{"compound": "LiGe2N3", "space_group": "C2/m", "system": "(31-2) face", "method": "an ML model of the study of adsorption in HSE06+D4 (starting from r2SCAN's structures)", "adsorption energy ΔE_H calculated with HSE06+D4 [eV]": -0.64}